Properties predicted by machine learning for materials that may not exist (not first-principles results).

Al0.6Ti0.4O1.7 gate dielectric on single-layer MoSe2 by ML-r²SCAN with hybrid band edges (remark: a learned potential made the glass; this method failed a lab check) → conduction-band offset (insulator minus the semiconductor) 0.76 eV
Tb0.9Hf0.1O1.55 gate dielectric on single-layer MoS2 by ML-r²SCAN with hybrid band edges, after melting in r²SCAN (remark: this method failed a lab check; 4f levels left out) → conduction-band offset (insulator minus the semiconductor) 3.33 eV
Si0.7Er0.3O1.35N0.34 gate dielectric on 4H-SiC by ML-r²SCAN with hybrid band edges (remark: a learned potential made the glass; this method failed a lab check; 4f levels left out) → conduction-band offset (insulator minus the semiconductor) 1.87 eV
amorphous Mg1O0.61N0.26 on GaN by ML-r²SCAN with hybrid band edges (remark: a learned potential made the glass; this method failed a lab check) → conduction-band offset (insulator minus the semiconductor) -0.05 eV
amorphous Al0.9Ge0.1N1.03 on 4H-SiC by ML-r²SCAN with hybrid band edges (remark: a learned potential made the glass; this method failed a lab check) → conduction-band offset (insulator minus the semiconductor) 0.21 eV
ErLaO3 gate dielectric on GaSb by ML-r²SCAN with hybrid band edges (remark: a learned potential made the glass; this method failed a lab check; 4f levels left out) → conduction-band offset (insulator minus the semiconductor) 2.24 eV
amorphous La0.8Hf0.2O1.37N0.15 on Ge by ML-r²SCAN with hybrid band edges (remark: a learned potential made the glass; this method failed a lab check) → conduction-band offset (insulator minus the semiconductor) 2.38 eV
amorphous B0.8Si0.2O1.6 on InAlAs2 by ML-r²SCAN with hybrid band edges (remark: a learned potential made the glass; this method failed a lab check) → conduction-band offset (insulator minus the semiconductor) 3.89 eV
Al2Si2O7 gate dielectric on single-layer WS2 by ML-r²SCAN with hybrid band edges (remark: a learned potential made the glass; this method failed a lab check) → conduction-band offset (insulator minus the semiconductor) 2.21 eV
HfMgO3 gate dielectric on single-layer WS2 by ML-r²SCAN with hybrid band edges (remark: a learned potential made the glass; this method failed a lab check) → conduction-band offset (insulator minus the semiconductor) 2.60 eV
amorphous Si0.8Zr0.2O2 on SiGe3 by ML-r²SCAN with hybrid band edges (remark: a learned potential made the glass; this method failed a lab check) → conduction-band offset (insulator minus the semiconductor) 3.49 eV
Sm0.7Y0.3O1.5 gate dielectric on GaN by ML-r²SCAN with hybrid band edges (remark: a learned potential made the glass; this method failed a lab check; 4f levels left out) → conduction-band offset (insulator minus the semiconductor) 1.25 eV